Properties predicted by machine learning for known or invented materials (not simulated directly)

Formula & Symmetry & Method & Plasma frequency [eV] \\
\hline
Ca$_2$PtAu$_2$ & P3m1 & ML-DFT (r2SCAN) & 4.18 \\
La$_8$As$_3$P$_3$N & Cm & ML-r2SCAN+rVV10 & 2.09 \\
Ti$_2$MoCu & P4/nmm & ML-DFT (r2SCAN) & 4.18 \\
Ta$_2$MnCo$_9$ & P4/mmm & ML-DFT (r2SCAN) & 3.36 \\
MnPd3Au & C2/c & ML-DFT (r2SCAN) & 4.01 \\
Hf$_6$IrAg & I4/mmm & ML-DFT (r2SCAN) & 3.21 \\
Hf$_3$NbC$_4$ & Cmmm & ML-DFT (r2SCAN) & 5.17 \\
Tm$_5$NiAs$_3$ & P6$_3$/mcm & ML-DFT (r2SCAN) & 2.53 \\
ZrPdRh$_4$Sb$_2$ & P4/mmm & ML-DFT (r2SCAN) & 3.05 \\
Al2V8Ga5Au2 & C2/m & ML-DFT (r2SCAN) & 2.23 \\
Y$_6$InGaS$_2$ & C2/m & ML-r2SCAN+rVV10 & 1.97 \\
V3B14Mo2Pt5 & C2221 & ML-DFT (r2SCAN) & 2.86 \\
Mn$_2$RhS$_4$ & C2/m & ML-DFT (r2SCAN) & 1.82 \\
Fe3Cu23Ag2Ge3 & Pmc21 & ML-DFT (r2SCAN) & 3.61 \\
Y$_5$P$_3$ & P6$_3$/mcm & ML-r2SCAN+rVV10 & 2.37 \\
Y3Ge2Zn & P-43m & ML-DFT (r2SCAN) & 2.66 \\
YPtSn$_4$ & Cmcm & ML-DFT (r2SCAN) & 4.25 \\
Ca$_8$MgN$_5$ & R$\bar{3}$m & ML-DFT (r2SCAN) & 1.73 \\
VMoRu2 & P4/mmm & ML-DFT (r2SCAN) & 5.71 \\
BaZrPt$_2$Ga$_2$ & P$\bar{3}$m1 & ML-DFT (r2SCAN) & 3.93 \\
Sr$_2$Mn$_3$Bi$_2$O$_2$ & I4/mmm & ML-DFT (r2SCAN) & 1.00 \\
Cr$_2$Si$_2$Ni$_9$Rh$_9$W$_2$ & P2/m & ML-DFT (r2SCAN) & 2.52 \\
YAgRh$_4$Ti$_2$ & R$\bar{3}$m & ML-DFT (r2SCAN) & 2.99 \\
Ti$_6$IrAu & Pm$\bar{3}$ & ML-DFT (r2SCAN) & 2.72 \\